compound	space group	case	functional	remark	transition level above valence band (+1/0) [eV]
RbCdCl3	Pnma, #62	Sm(Cd)	ML-HSE06	further charges may be stable; 4f levels left out	4.18
ordered SrTe0.2S0.8	C2/m, #12	Cl(S)	ML-r2SCAN with HSE06 band edges	further charges may be stable	2.63
Ca3Al2As4	C2/c, #15	Er(Ca)	ML-r2SCAN with HSE06 band edges	further charges may be stable; 4f levels left out	1.59
sulvanite-type Cu3TaTe4	-	Te(i)	ML-HSE06	further charges may be stable	0.54
ordered Mg0.5Cd0.25Zn0.25S	I-42m, #121	S(Cd)	ML-HSE06	further charges may be stable	0.93
Nd10S19	P42/n, #86	Cl(S)	ML-HSE06	further charges may be stable; 4f levels left out	1.19
BaZrN2	P4/nmm	La on Ba's site	ML-HSE06	further charges may be stable	2.09
ordered Cd0.5Zn0.5Se	Pmn21, #31	Sn(Cd)	ML-HSE06	further charges may be stable	1.28
LiMg4RhF12	Cmm2, #35	V(F)	ML-r2SCAN with HSE06 band edges	further charges may be stable	2.06
KBH4	P42/nmc	Si on B's site	ML-r2SCAN with HSE06 band edges	further charges may be stable	5.20
Mn2Fe2O7	Fd-3m	Fe on Mn's site	ML-r2SCAN with HSE06 band edges	further charges may be stable	0.95
ScAlTe3	Cmc21, #36	Te(i)	ML-r2SCAN+rVV10 with HSE06 band edges	further charges may be stable	0.22
Zn4P6N12S	I-43m, #217	S(i)	ML-HSE06	further charges may be stable	1.28
ordered Mg0.25Zn0.75O	Pmn21, #31	Cl(O)	ML-HSE06	further charges may be stable	3.19
ZrW2O8	P213, #198	W(Zr)	ML-HSE06	further charges may be stable	3.53
MgTeO4	P4/nbm, #125	Cl(O)	ML-HSE06	further charges may be stable	2.86
Y3CuO6	P-1, #2	F(O)	ML-HSE06	further charges may be stable	0.94
CuMg2InS4	I-42m	F on S's site	ML-r2SCAN with HSE06 band edges	further charges may be stable	1.54
La6TeO12	R-3, #148	La(Te)	ML-r2SCAN with HSE06 band edges	further charges may be stable	0.76
ordered CdTe0.2S0.8	I-4m2, #119	F(S)	ML-HSE06	further charges may be stable	1.33
CsPdAu2F11	Fdd2	interstitial H	ML-r2SCAN with HSE06 band edges	further charges may be stable	1.83
AgBiSCl2	Cmcm	Ce incorporated on the Ag sublattice	ML-HSE06	further charges may be stable	1.87
ordered Mg0.5Zn0.5SnAs2	I-4, #82	Al(Zn)	ML-r2SCAN+rVV10 with HSE06 band edges	further charges may be stable	0.98
Sr3P2	Ia-3	Ge on P's site	ML-r2SCAN with HSE06 band edges	further charges may be stable	0.55
Ca3AlP3	Pnma, #62	O(P)	ML-r2SCAN with HSE06 band edges	further charges may be stable	1.53
Sc2Te2S	R-3m, #166	Cl(S)	ML-HSE06	further charges may be stable	0.80
Sr4Ta2O9	P63/m, #176	C(O)	ML-r2SCAN with HSE06 band edges	further charges may be stable	3.15
Ba2ScTaO6	Fm-3m, #225	N(O)	ML-r2SCAN with HSE06 band edges	further charges may be stable	1.43
Ca6Sb2AsP	P21/c	Li on Ca's site	ML-r2SCAN+rVV10 with HSE06 band edges	further charges may be stable	0.10
krieselite (Al2GeO4F2)	-	Sb(Ge)	ML-r2SCAN with HSE06 band edges	further charges may be stable	4.22
AgAl3As2Se2	P-4m2, #115	Sn(As)	ML-r2SCAN with HSE06 band edges	further charges may be stable	0.31
Bi6Ti3SeO18	P1, #1	V(O)	ML-DD-RSH-CAM	further charges may be stable	3.44